These notes report only estimates from a machine-learned model of what the named methods would give, not calculations or measurements. Some random noise has been added.

Entry for an overlayer of Ga(010) on VN(110) (rock salt structure) with 13.5 P atoms per square nanometre at the buried interface (remark: this method has passed no lab check, and failed one on pairs that react): surrogate r2SCAN+rVV10 separation energy per unit area (after relaxation, impurity kept on the side that minimizes the energy) = 0.90 J/m2.
Here the work of separation after relaxation for the Ni(111)-on-Bi2O3(-101) (bismite structure) interface carrying N at 8.3 atoms per nm² (remark: not checked against measurements) is given by surrogate r2SCAN as 0.5 J/m2.
Surrogate r2SCAN relaxed film-substrate work of separation for Sn(100) in contact with TiSi(001) (FeB structure) across an interface containing 11.3 F atoms per square nanometre (remark: not checked against measurements): 0.22 J/m2.
System: a layer of Mo(110) on a substrate of polar orthorhombic hafnia-type ZrO2(210) with F impurities at 1.0e15 cm⁻² sandwiched between them (remark: this method failed a lab check: a work of adhesion's change between two substrates); functional: surrogate r2SCAN+rVV10; relaxed work of separation (cost per unit area of detaching the film, with the impurity on the more favourable face): 1.48 J/m2.
